- thortveitite-structured Y₂Si₂O₇ (110) with a Re (0001) overlayer: ML-r²SCAN+rVV10 with HSE06 band edges φBn 2.33 eV
- K2NiF4-structured Sr₂TiO₄ (001) with an Ag (001) overlayer: ML-r²SCAN+rVV10 with HSE06 band edges φBn 1.19 eV
- zircon-structured ZrSiO₄ (100) with an AgMg (110) overlayer: ML-r²SCAN+rVV10 with HSE06 band edges φBn 1.40 eV
- zircon-structured YVO₄ (110) with a Rh (001) overlayer: ML-r²SCAN+rVV10 with HSE06 band edges φBn 0.69 eV
- Al-terminated γ-LiAlO2-structured LiAlO₂ (101) with a Zn (0001) overlayer: ML-r²SCAN+rVV10 with HSE06 band edges φBn 2.74 eV
- rutile-structured SnO₂ (110) with a Cu (111) overlayer: ML-r²SCAN+rVV10 with HSE06 band edges φBn -0.15 eV
- TiO₂ (110) (rutile type) with a Hf (0001) overlayer: ML-r²SCAN+rVV10 with HSE06 band edges φBn 0.25 eV
- Pb(001) on Y2Si2O7(110) (thortveitite structure): ML-r²SCAN+rVV10 with HSE06 band edges φBn 2.58 eV
- Hf(0001) on LaOBr(001) (matlockite structure): ML-r²SCAN+rVV10 with HSE06 band edges φBn 1.06 eV
- Pd(111) on HfSiO4(101) (zircon structure): ML-r²SCAN+rVV10 with HSE06 band edges φBn 4.53 eV
- thortveitite-structured Sc₂Si₂O₇ (111) with a W (110) overlayer: ML-r²SCAN+rVV10 with HSE06 band edges φBn 2.01 eV
- CuZn(110) on GeO2(110) (rutile structure): ML-r²SCAN+rVV10 with HSE06 band edges φBn 0.63 eV
- monoclinic tungsten trioxide-structured WO₃ (−101) with a Pd (001) overlayer: ML-r²SCAN+rVV10 with HSE06 band edges φBn 0.10 eV
- fluorite-structured CeO₂ (111) with an Al (111) overlayer: ML-r²SCAN+rVV10 with HSE06 band edges φBn 0.74 eV
- K(110) on YF3(001) (β-YF3 structure): ML-r²SCAN+rVV10 with HSE06 band edges φBn 2.32 eV
- Cu3Au(111) on In2O3(110) (bixbyite structure): ML-r²SCAN+rVV10 with HSE06 band edges φBn 0.09 eV